Output of a DFT surrogate

At the ML-r²SCAN level, a-Al₂₁Si₁₀.₉Ta₅.₆O₅₂.₄N₁₀ (remark: a learned potential made the glass) shows a formation energy of -2.68 eV atom⁻¹.